These calculated values have been blurred a little, so none is exact

approximate HSE06 hybrid DFT predicts that the F_O-Ti_Hf complex in HfZrO4 (Pc) (long-range-ordered alloy) has an acceptor ionization energy (0/1-) of 4.79 eV.

approximate HSE06 hybrid DFT predicts that the Al_Si-As_Si complex in α-quartz SiO2 (P3_221) has an E(0/2-) - E_VBM of 5.9 eV.